Estimated by a model fitted to DFT

At the ML-predicted r2SCAN+rVV10 level, IrGe(101) [Pnma] on top of PtSb(10-10) [P6_3/mmc] shows an interfacial work of separation of 1.95 J m⁻².

At the ML-predicted r2SCAN+rVV10 level, Fm-3m Ag(100) on I-43m Li3NbO4(100) (remark: this method failed a lab check: work of separation) shows an interfacial work of separation of 0.77 J m⁻².

According to ML-predicted r2SCAN+rVV10, RbTmO2(0001) [R-3m] on top of YOF(0001) [R-3m] has an interfacial work of separation of 0.21 J m⁻².

According to ML-predicted r2SCAN+rVV10, LaPb3(111) [Pm-3m] on top of Nb2Se(100) [C2/m] has an interfacial work of separation of 1.37 J m⁻².

According to ML-predicted r2SCAN+rVV10, NiSi2(110) [Fm-3m] on top of Y2BiO2(101) [I4/mmm] has an interfacial work of separation of 1.09 J m⁻².

According to ML-predicted r2SCAN+rVV10, TiAlN2(001) [P4/mmm] [rock salt (100)] on top of GaSb(100) [F-43m] (remark: this method failed a lab check: work of separation) has an interfacial work of separation of 1.28 J m⁻².

According to ML-predicted r2SCAN+rVV10, CoPt(100) [P4/mmm] on top of Li2AgSb(110) [F-43m] (remark: this method failed a lab check: work of separation) has an interfacial work of separation of 2.56 J m⁻².

At the ML-predicted r2SCAN+rVV10 level, Pm-3m LaMg(110) on P42/mnm CrO2(101) shows an interfacial work of separation of 3.73 J m⁻².

According to ML-predicted r2SCAN+rVV10, Ru(10-10) [P6_3/mmc] on top of NdPdBi(110) [F-43m] (remark: this method failed a lab check: work of separation) has an interfacial work of separation of 3.05 J m⁻².

According to ML-predicted r2SCAN+rVV10, Fm-3m ThSe(100) on Fm-3m SrCl2(110) (remark: this method failed a lab check: work of separation) has an interfacial work of separation of 0.52 J m⁻².

At the ML-predicted r2SCAN+rVV10 level, Ti8C5(01-12) [R-3m] on top of Hf3Te2(001) [I4/mmm] shows an interfacial work of separation of 0.94 J m⁻².

At the ML-predicted r2SCAN+rVV10 level, Pm-3m MgAu(100) on Imma BaAg2(011) shows an interfacial work of separation of 1.58 J m⁻².

According to ML-predicted r2SCAN+rVV10, LaTe(100) [Fm-3m] on top of MoN(10-10) [P6_3mc] has an interfacial work of separation of 1.78 J m⁻².

At the ML-predicted r2SCAN+rVV10 level, CoSi2(111) [Fm-3m] on top of GaP(111)A [F-43m] (remark: this method failed a lab check: work of separation) shows an interfacial work of separation of 1.64 J m⁻².

According to ML-predicted r2SCAN+rVV10, the RuAl(110)–FeB-structured HfSi(210) interface (remark: this method has passed no lab check, and failed one on pairs that react) has an interfacial work of separation of 3.85 J m⁻².

According to ML-predicted r2SCAN+rVV10, CoAl(110) [Pm-3m] on top of KNbO3(010) [Amm2] (remark: this method failed a lab check: work of separation) has an interfacial work of separation of 1.08 J m⁻².